NdRhGeN (P4/nmm)
functional: ML-r²SCAN
remark: 4f levels left out
estimated band gap: 0.00 eV

LiY$_{16}$Cu$_{15}$Sb$_{32}$ (I-42m)
functional: ML-r2SCAN+rVV10
estimated band gap: 0.00 eV